| crystal | symmetry | case | theory | remark | result |
|---|---|---|---|---|---|
| titanium carbide (100)/titanium disulfide (0001) | - | - | ML-r²SCAN+rVV10 | this method failed a lab check | work of separation per unit area 0.7 J/m² |
| Si4H8ClLiO2 | P212121 | - | ML-r²SCAN+rVV10 | - | hole eff. mass 5 m₀ |
| K₃Na₃Y₃NbO₁₀ | P6₃/mmc | - | ML-HSE06 | - | estimated bandgap energy 4.5 eV |
| W₃Se₂S₄ | Cm | - | ML-r2SCAN | - | electron band mass 0.6 m₀ |
| K2La2Ti3O10 | I4/mmm | - | ML-r2SCAN | without LO-TO splitting | highest-frequency Γ mode without LO–TO splitting 855 1/cm |
| Mn3OsF3 | R-3 | neutral Os vacancy, Os-rich | ML-r2SCAN | - | formation energy E_f 0.9 eV |
| La₂Ni₂Ge | Immm | - | ML-r2SCAN | - | elastic shear modulus 22 GPa |
| indium niobate (010) on top of GaBSe₂(101) [I4̄2d] | - | - | ML-r²SCAN+rVV10 with HSE06 band edges | - | valence-band offset (InNbO₄ minus GaBSe₂) -3.0 eV |